To the reader: each result here is what a machine-learned model estimates the named functional would give, not a calculation or measurement. Some random noise has been added.

Note on one Mg atom in place of a host Si atom where Hf2Au meets Si(110) (remark: an idealized interface): dopant segregation energy with estimated r2SCAN is -2.7 eV.
With exchange and correlation described by estimated HSE06, the pairing energy (isolated neutral defects minus neutral pair, positive if bound) for vanadium substituting for Si as a nearest neighbour of Fe at an interstitial site in SiGe (F-43m) is 1.58 eV.
If you need the segregation energy (energy change on moving the dopant from inside the semiconductor to its most stable interface site) for Se on the Ge sublattice at the YSi/Ge(110) interface (remark: an idealized interface), estimated r2SCAN gives -3.0 eV.
The predicted best-site segregation energy for the PtAl2 (relaxed from COD 9009032)/Si(110) heterointerface hosting an extra Ni atom between lattice sites (remark: an idealized interface), using estimated r2SCAN, is -1.27 eV.
The defect-pair binding energy (all species neutral, positive for attraction) obtained with estimated HSE06 for an interstitial Co atom and the Si_As substitutional defect in adjacent positions in the In0.5Ga0.5As, with In and Ga in alternate (001) planes (the real alloy is mostly random) lattice is about 1.0 eV.
The estimated r2SCAN data give the minimum segregation energy (interface minus semiconductor interior, at the most favourable site) for N at an interstitial site at the SiGe(110) face beneath a layer of SrSi (remark: an idealized interface) as about -1.90 eV.
The predicted defect-pair binding energy (all species neutral, positive for attraction) for the C_i defect and an extra Ni atom between lattice sites on neighbouring sites in CeO2 (Fm-3m), using estimated HSE06, is 3.0 eV.
Note on Li at an interstitial site and the Ag interstitial in adjacent positions in the α-quartz SiO2 lattice: neutral-pair binding energy (positive when the pair is more stable than its separate neutral parts) with estimated HSE06 is about 1.2 eV.
For a system consisting of substitutional vanadium on the Si site and the Cd_Si substitutional defect in adjacent positions in the SiGe, ordered as zinc blende (the real alloy is random) lattice (remark: all defects neutral), the estimated HSE06 pairwise binding energy is 1.2 eV.
For an interface holding a sheet density of 9.1e14 O atoms per cm² between Pt(111) and rutile-type TiO2(110) (remark: not checked against measurements), the estimated r2SCAN relaxed film-substrate work of separation is about 0.1 J/m².
Estimated r2SCAN minimum segregation energy (interface minus semiconductor interior, at the most favourable site) for the GdSi2 (ThSi2 type)/Ge(001) heterointerface hosting substitutional Sb (remark: an idealized interface): -1.0 eV.
With exchange and correlation described by estimated r2SCAN, the best-site segregation energy for Se substituting for Si placed at the ScAl3-on-SiGe(001) interface (remark: an idealized interface) is about -2.82 eV.
At the estimated HSE06 level, the association energy (energy released on pairing, with all species neutral) for the nearest-neighbour pair of Re on the Si sublattice and interstitial Sc in SiGe is 1.90 eV.
